# Neural-network predictions for real and hypothetical materials (not calculations)

Si6RuAg (I4/mmm); ML-r²SCAN; interband ε2 at 0.5 eV 30
YPtNi2 (I4/mmm); ML-r²SCAN; interband ε2 at 0.5 eV 38
Y5Ni2P (I4/mcm); ML-r²SCAN; interband ε2 at 0.5 eV 65
Cu-Ni-Rh-Mn compound CuNiRhMn (Pmmm); ML-r²SCAN; interband ε2 at 0.5 eV 61
Sc-La-Ru-Cu compound ScLaRuCu (P4mm); ML-r²SCAN; interband ε2 at 0.5 eV 42
SbP2 (P4/nbm); ML-r2SCAN+rVV10; interband ε2 at 0.5 eV 25
yttrium germanide YGe3 (Cmcm); ML-r²SCAN; interband ε2 at 0.5 eV 63
hafnium thorium carbide Hf5ThC6 (C2/m); ML-r²SCAN; interband ε2 at 0.5 eV 29
Li9GdMg12In3 (P-3); ML-r²SCAN; interband ε2 at 0.5 eV 111
Hf4Zn16CuSi5Ni12 (R-3); ML-r²SCAN; interband ε2 at 0.5 eV 64
Sr5MgGa4 (P4/mmm); ML-r²SCAN; interband ε2 at 0.5 eV 60
La5PdAg2 (Pbam); ML-r²SCAN; interband ε2 at 0.5 eV 89
Sr2SZnBi4 (I-4m2); ML-r2SCAN+rVV10; interband ε2 at 0.5 eV 32
V4Ga2ZrN (P-3m1); ML-r²SCAN; interband ε2 at 0.5 eV 50
Sr2YRh4Sb3 (P-4m2); ML-r²SCAN; interband ε2 at 0.5 eV 50
manganese indium oxide Mn2InO (P63/mmc); ML-r²SCAN; interband ε2 at 0.5 eV 43
Hf-Ga compound Hf5Ga (P-62m); ML-r²SCAN; interband ε2 at 0.5 eV 58
Hf-Rh-V compound Hf2Rh5V (Pbam); ML-r²SCAN; interband ε2 at 0.5 eV 59
Be4GeAs4 (P-43m); ML-r²SCAN; interband ε2 at 0.5 eV 1.0
La-Ni-Ga-In compound La3NiGa3In2 (P-62m); ML-r²SCAN; interband ε2 at 0.5 eV 44
strontium rhodium silicide SrRh2Si2 (Fddd); ML-r²SCAN; interband ε2 at 0.5 eV 57
palladium platinum arsenide Pd2Pt8As (C2/m); ML-r²SCAN; interband ε2 at 0.5 eV 173
Y-Zr-Pt compound YZrPt6 (P4/mmm); ML-r²SCAN; interband ε2 at 0.5 eV 10
Ag-Y-Fe compound AgY2Fe6 (P6/mmm); ML-r²SCAN; interband ε2 at 0.5 eV 64